# Output of a DFT surrogate for known or invented materials

With ML-r2SCAN, we obtain for Sr3Ni2Ga2 in Pbcm a plasma frequency of 1.8 eV. With ML-r2SCAN, we obtain for Ta4SiC2Re in P1 a plasma frequency of 3.1 eV. With ML-r2SCAN, we obtain for Mg2CoRuGe2 in Ibam a plasma frequency of 2.9 eV. With ML-r2SCAN, we obtain for InAgPd12Pt10 in C2/c a plasma frequency of 4.0 eV.